These calculated values have been blurred a little, so none is exact

SiC, K in interstitial configuration in the +1 charge state, 3C, unpaired electrons: 2 / approximate r2SCAN (remark: If the spin changes on the way, to 0 unpaired electrons, the barrier in r2SCAN could be as low as 1.42 eV; If the spin changes on the way, to 0 unpaired electrons, the barrier in HSE06 could be as low as 1.24 eV) / migration barrier (in all three dimensions): 2.25 eV
zircon-type HfSiO4, P-on-Si substitution adjacent to the Y_Hf substitutional defect / approximate HSE06 / binding energy with pair and constituents neutral: 6.53 eV
m-HfO2, Si on Hf's site next to W on Hf's site / approximate HSE06 / transition level above valence band (+2/+1): 3.51 eV
wurtzite GaN, Mn on the Ga sublattice adjacent to one Sn atom in place of a host Ga atom / approximate HSE06 / ε(+1/0) above the valence band maximum: 0.82 eV
bulk hexagonal BN, diffusing C interstitials in charge state 0, unpaired electrons: 2 / approximate r2SCAN / migration enthalpy (within the (0 0 1) plane): 0.53 eV
monoclinic ZrO2 (P21/c), Cl_O-F_O complex / approximate HSE06 / ε(+2/+1) above the valence band maximum: 4.61 eV
Y2O3 (Ia-3), Ti_Y–V_Y pair [-2], bixbyite / approximate HSE06 / migration energy (in all three dimensions): 2.33 eV